Rb₂Te (Fm3̄m), (111) surface
functional: ML-r²SCAN+rVV10
VBM depth below vacuum: 3.44 eV